Estimates, from a fitted model

For each compound: ML-estimated compression modulus [GPa]; ML-estimated thermal conductivity [W/(m K)]; ML-estimated highest phonon frequency [cm⁻¹]; ML-estimated formation enthalpy [eV/atom]; ML-estimated melting point T_m [K]
Sr$_{2}$MoSi$_{2}$PbO$_{10}$ | 74 1.42 1094 -2.8 1472
Ce$_{2}$Se$_{3}$O$_{12}$ | 49 2.22 941 -1.9 1062
Sb$_{2}$Se | 46 1.25 188 -0.15 855
Gd$_{0.2}$Eu$_{0.8}$VO$_{4}$ | 120 4.00 901 -3.1 1826
RbAg$_{3}$O$_{2}$ | 30 0.89 518 -0.52 890
Mn$_{1.21}$Al$_{0.79}$ | 110 14.2 378 -0.25 1529
MnCuS$_{2}$ | 71 5.6 342 -0.63 1226
PdTe$_{4}$Ga (P2/c) | 37 1.93 211 -0.32 942
La2IrGe8 | 90 9.4 255 -0.56 1362
Al$_{0.97}$Fe$_{0.03}$HO$_{2}$ | 140 10.3 2114 -2.6 1360
Cs2Al4O9 | 68 3.13 930 -2.9 1642
CsZn3I7O21 | 23 0.90 849 -0.73 719
As$_{0.55}$Pd$_{0.45}$Se$_{2}$ | 23 3.74 297 -0.18 763
Rb2RuCl6 (No. 12) | 15 0.89 347 -1.5 739
InGaGe | 52 28.2 196 -0.01 442
Ho2Zr2O7 | 170 1.92 786 -3.8 2556
ZnCaO$_{2}$ | 110 4.69 602 -2.5 1925
NaInCr$_{4}$O$_{8}$ | 180 5.2 703 -2.3 2130
KVBAs$_{2}$HO$_{9}$ | 43 1.79 1644 -1.9 1034
AlGe3NaO8 | 78 2.73 1000 -2.3 1460
Ba0.92Ni4Sb8.75Sn3.25 | 79 13.7 207 -0.33 1101
LaCo4Sb12 | 90 3.67 250 -0.28 1234
NdSn2P2 (No. 139) | 63 12.4 283 -0.74 1310
SbS$_{2}$ | 29 2.02 427 -0.25 813